Predictions of a model fitted to DFT for materials that may not exist (not calculations)

* Be3CoSe4 in I-42m, Be vacancy (V_Be), at the allowed chemical potentials that minimize its formation energy: ML-r2SCAN with HSE06 band edges (remark: further charges may be stable) formation energy with Fermi level in mid gap 0.68 eV